Surrogate-model predictions

Compound & Case & Functional & Energy lowering upon pairing, Cu_Al(+1) + Te_O(+4) → Cu_Al–Te_O(+5) [eV] \\
\hline
α-Al2O3 & complex of substitutional Cu on the Al sublattice and a Te_O substitution & ML-HSE06 & 2.67 \\